Neural-network predictions for materials that may not exist (not simulated directly)

formula  symmetry  theory  vibrational free energy (600 K) [meV/atom]
rhombohedral K8OBr3Cl3  R-3m  ML-r²SCAN+rVV10  -211
cubic ZrC (zirconium(IV) carbide)  Fm-3m  ML-DFT-r2SCAN  -30
cubic CaMg  Pm-3m  ML-DFT-r2SCAN  -177
orthorhombic LaSbS3  Pnma  ML-r²SCAN+rVV10  -162
monoclinic Fr2Ba2YHfF13  Cm  ML-DFT-r2SCAN  -137
tetragonal SrTi2Nb2O6  P4/mmm  ML-r²SCAN+U  -58
Ti(C2O4)(OH)2  C2/c  ML-DFT-r2SCAN  66
rhombohedral KGdS2  R-3m  ML-r²SCAN+rVV10  -155
Sr2Zn4B4S3O9  P212121  ML-DFT-r2SCAN  -39
tetragonal Li4UO5  I4/m  ML-DFT-r2SCAN  -47
Mg6Mn4Re5O20  P21  ML-DFT-r2SCAN  -37
AgAlTeS  Cc  ML-DFT-r2SCAN  -172